Estimated by a model fitted to DFT

SrPd₅(10-10) on a zinc metavanadate (10-1) substrate; surrogate r²SCAN+rVV10 (remark: this method failed a lab check: work of separation); work of separation W_sep 1.49 J/m2
F-43m AlAs(110) on I-42d AgAlS2(101); surrogate r²SCAN+rVV10; work of separation W_sep 0.71 J/m2
lithium zinc nitride (110) on an yttrium platinum antimonide (110) substrate; surrogate r²SCAN+rVV10; work of separation W_sep 1.58 J/m2
I4/mcm Ta2Ni(110) on Pm-3m PrB6(111); surrogate r²SCAN+rVV10; work of separation W_sep 3.98 J/m2
gallium selenide (0001) (P6₃/mmc) on an Y₃TaO₇(110) substrate; surrogate r²SCAN+rVV10; work of separation W_sep 0.45 J/m2
CuAu(101) on a La₂BiO₂(101) substrate; surrogate r²SCAN+rVV10; work of separation W_sep 1.45 J/m2
tin sesquisulfide (101) on a Ca₂PI(0001) substrate; surrogate r²SCAN+rVV10; work of separation W_sep 0.18 J/m2
dinickel germanide (100) on a HoHg(100) substrate; surrogate r²SCAN+rVV10; work of separation W_sep 3.52 J/m2
indium(101) on top of sodium tantalate (001) (orthorhombic perovskite type); surrogate r²SCAN+rVV10 (remark: this method failed a lab check: a work of adhesion's change between two substrates); work of separation W_sep 0.55 J/m2
lanthanum scandate (001) on a strontium fluoride (110) substrate; surrogate r²SCAN+rVV10; work of separation W_sep 1.03 J/m2
P4/mmm CuAu(101) on Cmcm ZrSi2(010); surrogate r²SCAN+rVV10; work of separation W_sep 2.92 J/m2
CaAg(010) on a ruthenium diantimonide (110) substrate; surrogate r²SCAN+rVV10 (remark: this method failed a lab check: work of separation); work of separation W_sep 1.6 J/m2
R-3m LaCuO2(01-12) on I41/amd HfSiO4(100); surrogate r²SCAN+rVV10; work of separation W_sep 1.47 J/m2
dysprosium(10-10) on a potassium sulfate (001) substrate; surrogate r²SCAN+rVV10 (remark: this method failed a lab check: work of separation); work of separation W_sep 0.78 J/m2
trinickel silicide (110) on a palladium monotelluride (0001) substrate; surrogate r²SCAN+rVV10; work of separation W_sep 3.48 J/m2
bismuth ruthenate (100) on a nickel monoboride (110) substrate; surrogate r²SCAN+rVV10; work of separation W_sep 1.88 J/m2
tetragonal molybdenum dioxide (001) on a PmPo(100) substrate; surrogate r²SCAN+rVV10; work of separation W_sep 1.84 J/m2
TiAlN₂(001) [rock salt (100)] on a SrAgP(10-12) substrate; surrogate r²SCAN+rVV10 (remark: this method failed a lab check: work of separation); work of separation W_sep 1.35 J/m2
Pnma PtSi(100) on P63/mmc Tm(0001); surrogate r²SCAN+rVV10; work of separation W_sep 4.27 J/m2
P4/mmm CoPt(101) on P-31m SrSb2O6(11-20); surrogate r²SCAN+rVV10 (remark: this method failed a lab check: work of separation); work of separation W_sep 1.68 J/m2
cobalt monogermanide (001) on a La₂BiO₂(101) substrate; surrogate r²SCAN+rVV10; work of separation W_sep 2.1 J/m2
Pt₂Te₃(0001) on a platinum(110) substrate; surrogate r²SCAN+rVV10; work of separation W_sep 2.09 J/m2
P63/mmc Ti2GaC(0001) on I41/amd SrCu2O2(100); surrogate r²SCAN+rVV10 (remark: this method failed a lab check: work of separation); work of separation W_sep 2.75 J/m2
tantalum hemicarbide (01-11) on a scandium diboride (0001) substrate; surrogate r²SCAN+rVV10; work of separation W_sep 5.35 J/m2
chromium(111) on a hafnium(0001) substrate; surrogate r²SCAN+rVV10; work of separation W_sep 3.54 J/m2
aluminum(001) on top of germanium dioxide (0001) (quartz structure); surrogate r²SCAN+rVV10 (remark: this method failed a lab check: a work of adhesion's change between two substrates); work of separation W_sep 0.27 J/m2
niobium diantimonide (10-1) on a palladium silicide (11-21) substrate; surrogate r²SCAN+rVV10; work of separation W_sep 1.69 J/m2
fcc cobalt(111) on a nickel(II) sulfide (11-20) substrate; surrogate r²SCAN+rVV10; work of separation W_sep 2.87 J/m2
hafnium disilicide (010) on an yttrium tetraboride (001) substrate; surrogate r²SCAN+rVV10; work of separation W_sep 4.47 J/m2
dimolybdenum nitride (001) on a Ti₅Si₄(001) substrate; surrogate r²SCAN+rVV10; work of separation W_sep 3.67 J/m2
titanium disilicide (010) (Fddd) on a Ta₄N₅(100) substrate; surrogate r²SCAN+rVV10; work of separation W_sep 2.69 J/m2
Pnma Pt2Ge3(201) on C2/m HgCdO2(11-1); surrogate r²SCAN+rVV10 (remark: this method failed a lab check: work of separation); work of separation W_sep 1.46 J/m2